- a-Ga₁₄Ge₅₁S₃₅: an ML model of a learned potential ρ_mass 4.07 g cm⁻³
- a-GaOxNy (N/(N+O) = 0.12): an ML model of a learned potential ρ_mass 4.32 g cm⁻³